Estimated by a model fitted to DFT

Q: What does ML-r2SCAN+rVV10 give for R-3 Y6WO12(10-11) on Fm-3m SrS(100)?
A: The ideal work of separation (W_sep) is 0.78 J/m2.

Task: estimate the ML-r2SCAN+rVV10 result for P4/nmm LaSF(001) on Pnma SrSnO3(010).
Answer: ideal work of separation (W_sep) 1.6 J/m2

Q: What does ML-r2SCAN+rVV10 give for a film of InTe(111) on VNi3(101)?
A: The ideal work of separation (W_sep) is 2.7 J/m2.

Task: estimate the ML-r2SCAN+rVV10 result for a film of YSb(100) on BPO4(100) (remark: this method failed a lab check: work of separation).
Answer: ideal work of separation (W_sep) 0.52 J/m2

Q: What does ML-r2SCAN+rVV10 give for a film of Mo5Si3(110) on CuS2(110)?
A: The ideal work of separation (W_sep) is 3.44 J/m2.

Task: estimate the ML-r2SCAN+rVV10 result for a film of monoclinic MoO2(10-1) on AgScO2(0001) (remark: this method failed a lab check: work of separation).
Answer: ideal work of separation (W_sep) 0.99 J/m2

Task: estimate the ML-r2SCAN+rVV10 result for a film of ZrW2(111) on Si(100) (remark: this method failed a lab check: work of separation).
Answer: ideal work of separation (W_sep) 4.02 J/m2

Task: estimate the ML-r2SCAN+rVV10 result for a film of Si(110) on Bi2S3(100).
Answer: ideal work of separation (W_sep) 1.24 J/m2

Q: What does ML-r2SCAN+rVV10 give for a film of SnS2(0001) on CaSO4(100)?
A: The ideal work of separation (W_sep) is 0.24 J/m2.

Q: What does ML-r2SCAN+rVV10 give for the Co(0001)–HfSi2(111) (C49 structure) interface (remark: this method has passed no lab check, and failed one on pairs that react)?
A: The separation work is 3.77 J/m2.

Q: What does ML-r2SCAN+rVV10 give for a film of TaB(010) on Hf2Te(001)?
A: The ideal work of separation (W_sep) is 2.6 J/m2.

Task: estimate the ML-r2SCAN+rVV10 result for P6/mmm FeSn(20-21) on Fddd TiGe2(111).
Answer: ideal work of separation (W_sep) 2.24 J/m2